Surrogate-model predictions

With estimated r²SCAN, we obtain for H migration by the vacancy mechanism in SiC (P63mc) (4H, on Si's site, paired with a vacancy of Si, charge +1) a migration barrier of 3.83 eV.